monolayer ZrNCl on WSi2(110)
functional: ML-r2SCAN+rVV10 with HSE06 band edges
remark: this method failed a lab check
electron barrier: 0.14 eV

Zn2Ni2ErC (space group No. 123)
functional: ML-r²SCAN
remark: 4f levels left out
estimated band gap: 0.00 eV

CuCaGdO3 (space group No. 12)
functional: ML-r²SCAN
remark: without LO-TO splitting
top optical phonon: 659 cm⁻¹

amorphous Ge0.8Ti0.2O2 on GaN
functional: ML-r2SCAN with hybrid band edges
remark: a learned potential made the glass; this method failed a lab check
electron barrier: 1.31 eV

Fm-3m TiN(100) on Cmce BaSiN2(010)
functional: ML-r2SCAN+rVV10 with HSE06 band edges
remark: this method failed a lab check
electron barrier: 3.52 eV

Cu2Al2Te3S (space group C2), interstitial H, in the growth that favours it most
functional: ML-r2SCAN+rVV10 with HSE06 band edges
remark: further charges may be stable
formation energy with Fermi level in mid gap: 1.34 eV

Ta12LuGd3O36 (space group No. 8)
functional: ML-r²SCAN
shear modulus: 81 GPa

ordered Hf0.25Ti0.75O2 (space group No. 2), C replacing O (CO)
functional: ML-r2SCAN with HSE06 band edges
remark: further charges may be stable
transition level above valence band (+1/0): 2.92 eV

MgCr2Sr2GeO8 (space group No. 25)
functional: ML-r2SCAN+U
hole mass: 6.2 m_e

Ga7AlO12 (space group P-1), Mg on Al's site
functional: ML-HSE06
remark: further charges may be stable
transition level above valence band (0/-1): 0.66 eV

Ag3AsSe4 (space group Pmn21), O on As's site, in the growth that favours it most
functional: ML-r2SCAN+rVV10 with HSE06 band edges
remark: further charges may be stable
formation energy with Fermi level in mid gap: 2.06 eV

(B,Pa)O_x-inserted amorphous SiO2/HfO2 at a cation dose of 3.6×10¹⁴ cm⁻² (50% B, 50% Pa)
functional: ML-r²SCAN
remark: a learned potential made the glass; this method failed a lab check; the HfO2 is largely crystalline
threshold shift: -0.238 V

BeGaAlSe4 (space group I-4), Li on Be's site
functional: ML-r2SCAN+rVV10 with HSE06 band edges
remark: further charges may be stable
transition level above valence band (0/-1): 0.49 eV

Nb2BeO4 (space group No. 59)
functional: ML-r²SCAN
energy of formation: -2.67 eV per atom

Li4SrAs2 (space group R-3m)
functional: ML-r2SCAN+rVV10
remark: without LO-TO splitting
top optical phonon: 420 cm⁻¹

Al9Fe3Gd (space group No. 12)
functional: ML-PBEsol + spin-orbit coupling
resistivity at 300 K: 38.9 μΩ cm

Sn2NiCa6H10 (space group No. 190)
functional: ML-r²SCAN
shear modulus: 30.1 GPa

Zr2Hf4Li3Na9Se12S6 (space group No. 2), (101)-oriented surface
functional: ML-r²SCAN
surface energy: 0.41 J/m²

Cu2As on an aluminum nitride (10-10) substrate
functional: ML-r2SCAN with HSE06 band edges
remark: this method failed a lab check
electron barrier: 2.88 eV

AlI2·6H2O (space group No. 12)
functional: ML-r2SCAN+U+rVV10
hole mass: 3.20 m_e

Li5Fe3Ti2O10 (space group Pbcn)
functional: ML-HSE06
electronic permittivity: 4.73

HgAgCs2F6 (space group No. 139), Mg replacing Cs (MgCs), in the growth that favours it most
functional: ML-r2SCAN with HSE06 band edges
remark: further charges may be stable
formation energy with Fermi level in mid gap: 1.83 eV

Sr5B6H2Ru4O21 (space group No. 13)
functional: ML-r²SCAN
hole mass: 11.9 m_e

InCaF5 (space group No. 15), Cu replacing Ca (CuCa), in the growth that favours it most
functional: ML-r2SCAN with HSE06 band edges
remark: further charges may be stable
formation energy with Fermi level in mid gap: 0.12 eV